ML estimates for materials that may not exist (not calculations).

ML-r2SCAN meta-GGA run on orthorhombic Nb₂K₁₆Te₂AsP₈ (space group Pnma, no. 62) finished: high-frequency dielectric constant = 5.17
ML-r2SCAN+rVV10 run on WO₃ (001) with a Sb (0001) overlayer (remark: this method failed a lab check) finished: work of separation W_sep = 0.39 J m⁻²
ML-r2SCAN meta-GGA run on Na4Zn3(AsO4)3Br (space group P-43n) finished: bulk modulus = 47.5 GPa
ML-r2SCAN+rVV10 run on cubic InKNa₂Br₆ (space group Fm3̄m, no. 225) finished: hole effective mass mh* = 3.3 m₀
ML-r2SCAN meta-GGA run on Si3N4 (space group R-3), N and Si on each other's sites, charge: 0 finished: antisite pair formation energy (nearby sites) = 11.63 eV
ML-r2SCAN meta-GGA run on (103) monoclinic Ru₂SrSi₂ surface (space group P2₁/m, no. 11) finished: vacuum work function = 3.78 eV
an ML model of the study of a defect (r2SCAN+rVV10, against HSE06's band edges) run on monoclinic K₃As₂Te₄ (space group P2₁/c, no. 14), Ga substitutional on K (remark: further charges may be stable) finished: energy of formation of the defect with the Fermi energy at the gap centre, in the growth limit that favours it = 1.32 eV
ML-HSE06 hybrid DFT run on (201̄) monoclinic V₅S₆ surface (space group C2/m, no. 12), from the bulk band edges finished: valence band maximum below the vacuum level = 5.38 eV
ML-r2SCAN meta-GGA run on (131) orthorhombic PdMgO₃ surface (space group Cmcm, no. 63) finished: γ_surf = 1.65 J m⁻²
ML-r2SCAN with HSE06 band edges run on löllingite (FeAs₂), H interstitial defect, at the defect's most favorable μ limit (remark: further charges may be stable) finished: formation energy ΔEf with the Fermi level at the center of the bandgap = 1.38 eV
ML-r2SCAN meta-GGA run on (101̄0) hexagonal BeTi₃N₄ surface (space group P6̄m2, no. 187) finished: γ_surf = 1.71 J m⁻²
ML-r2SCAN+rVV10 run on orthorhombic NaBr₂ (space group Pnna, no. 52) finished: predicted band gap = 1.92 eV